Machine-learning estimates, not calculations

Within ML-r2SCAN+rVV10, the Nb (110)/C-terminated WC (0001) interface (remark: this method has passed no lab check, and failed one on pairs that react) is found to have a work of separation of 7.92 J/m².
P63/mmc Tl(10-11) on F-43m BeSe(111)A was studied in ML-r2SCAN+rVV10 (remark: this method failed a lab check: work of separation), where its work of separation equals 0.54 J/m².
Cu2S (101) [P4_32_12] covered by Ti3AlN (100) [Pm-3m] was studied in ML-r2SCAN+rVV10 (remark: this method failed a lab check: work of separation), where its work of separation equals 1.99 J/m².
Within ML-r2SCAN+rVV10, C2/m Hf2Te(001) on Pnma PdGe(011) is found to have a work of separation of 1.44 J/m².
Within ML-r2SCAN+rVV10, NbGa3 (001) [I4/mmm] covered by Y2C (0001) [R-3m] is found to have a work of separation of 2.77 J/m².
Ti3InN (100) [Pm-3m] covered by Fe2B (101) [I4/mcm] was studied in ML-r2SCAN+rVV10, where its work of separation equals 3.96 J/m².
Pm-3n W(110) on C2/c Ta6S(001) was studied in ML-r2SCAN+rVV10, where its work of separation equals 6.39 J/m².
the Cu3Au (111)/Sc2Si2O7 (110) interface was studied in ML-r2SCAN+rVV10 (remark: this method failed a lab check: a work of adhesion's change between two substrates), where its work of separation equals 0.79 J/m².
RuAl (110) [Pm-3m] covered by Ti3B4 (001) [Immm] was studied in ML-r2SCAN+rVV10, where its work of separation equals 4.19 J/m².
Pnma HfSi(001) on Fm-3m RbCl(100) was studied in ML-r2SCAN+rVV10 (remark: this method failed a lab check: work of separation), where its work of separation equals 0.46 J/m².
Within ML-r2SCAN+rVV10, LaOBr (001) [P4/nmm] covered by K2MgH4 (001) [I4/mmm] is found to have a work of separation of 0.21 J/m².
Within ML-r2SCAN+rVV10, TlBiS2 (0001) [R-3m] covered by TiAlN2 (001) [P4/mmm] [rock salt (100)] (remark: this method failed a lab check: work of separation) is found to have a work of separation of 0.56 J/m².
Within ML-r2SCAN+rVV10, C2/c Cu6Sn5(110) on P63/mmc Mg(10-11) is found to have a work of separation of 1.77 J/m².
the Ir (111)/Ta-terminated Ta2N (10−11) interface was studied in ML-r2SCAN+rVV10 (remark: this method has passed no lab check, and failed one on pairs that react), where its work of separation equals 5.74 J/m².
Within ML-r2SCAN+rVV10, KCuO2 (110) [Cmcm] covered by MgGeN2 (120) [Pna2_1] is found to have a work of separation of 1 J/m².
Fm-3m Na2Se(110) on Pnnm CaBr2(110) was studied in ML-r2SCAN+rVV10, where its work of separation equals 0.37 J/m².